Formula & Symmetry & Functional & Estimated band gap [eV] \\
\hline
CoGa$_{11}$O$_{18}$ & Cm & ML-HSE06 & 3.8 \\
InTi$_2$ScN & P4/mmm & ML-HSE06 & 0.0 \\
(MoO$_2$F)$_2$·HF & P1 & ML-HSE06 & 2.9 \\
K2Th3Be2Zn3O12 & P-3m1 & ML-HSE06 & 4.2 \\
NaK$_3$Ge$_4$I$_{12}$ & P$\bar{1}$ & ML-HSE06 & 2.6 \\
Rb2ReI4F2 & C2/m & ML-HSE06 & 2.3 \\
Mo$_2$YNaO$_8$ & I$\bar{4}$ & ML-HSE06 & 4.6 \\
Y$_7$AsS$_5$ & Cmcm & ML-HSE06 & 0.0 \\
Ga$_6$TiNa$_9$P$_9$O$_{38}$ & Ia$\bar{3}$d & ML-HSE06 & 5.2 \\
Rb3Be2LuO6 & C2/m & ML-HSE06 & 3.5 \\
Zn$_2$Be$_6$CaBa$_3$H$_{24}$ & C2/c & ML-HSE06 & 4.8 \\
Be$_{13}$Zn$_4$O$_{16}$ & C2 & ML-HSE06 & 3.2 \\
CH$_3$LaO$_7$S & P4$_3$ & ML-HSE06 & 6.6 \\
In(NO$_3$)$_2$·2H$_2$O & P2$_1$/c & ML-HSE06 & 5.3 \\
GeWO$_4$ & P$\bar{4}$2$_1$m & ML-HSE06 & 1.0 \\
Al$_2$LiAsSe$_2$ & I$\bar{4}$m2 & ML-HSE06 & 2.7 \\